These calculated values have been blurred a little, so none is exact.

The predicted pair binding energy (energy released on pairing) for neutral pair from neutral constituents for Sn on Si's site next to interstitial C in diamond cubic Si (Fd-3m), using approximate HSE06 hybrid DFT, is about 0.26 eV.
Checked the approximate HSE06 hybrid DFT pair binding energy (energy released on pairing) for neutral pair from neutral constituents for Cl on O's site next to Ge on Zr's site in monoclinic ZrO2 (P21/c) and got about 1.57 eV.
We report the approximate HSE06 hybrid DFT pair binding energy (energy released on pairing) for neutral pair from neutral constituents for an In–vacancy defect pair (In_Zn–V_O) in B4 ZnO as about 0.7 eV.
Our approximate HSE06 hybrid DFT estimate of the pair binding energy (energy released on pairing) for neutral pair from neutral constituents for an Al–Al defect pair (Al_Y–Al_Y) in cubic Y₂O₃ (No. 206) is 0.06 eV.
Note that the approximate HSE06 hybrid DFT pair binding energy (energy released on pairing) for neutral pair from neutral constituents for an Al–Al defect pair (Al_Zn–Al_Zn) in zinc-blende ZnSe is -0.20 eV.
The pair binding energy (energy released on pairing) for neutral pair from neutral constituents obtained with approximate HSE06 hybrid DFT for a N–O defect pair (N_C–O_C) in C (No. 227) is about 4.22 eV.
We consider an Al–Y defect pair (Al_La–Y_La) in A-type La₂O₃, for which the approximate HSE06 hybrid DFT pair binding energy (energy released on pairing) for neutral pair from neutral constituents is about 0.40 eV.
For a system consisting of a Cl–Cl defect pair (Cl_O–Cl_O) in wurtzite ZnO, the approximate HSE06 hybrid DFT pair binding energy (energy released on pairing) for neutral pair from neutral constituents is -0.5 eV.
System: B on Ga's site next to O on As's site in zinc-blende GaAs (F-43m); functional: approximate HSE06 hybrid DFT; pair binding energy (energy released on pairing) for neutral pair from neutral constituents: 0.34 eV.
If you need the pair binding energy (energy released on pairing) for neutral pair from neutral constituents for a Sn–vacancy defect pair (Sn_In–V_In) in CuAu-I ordered InGaAs₂ (No. 115, an ordered alloy) (remark: Sn_In–v_In can rearrange into a lower defect; v_In can rearrange into a lower defect), approximate HSE06 hybrid DFT gives 0.77 eV.
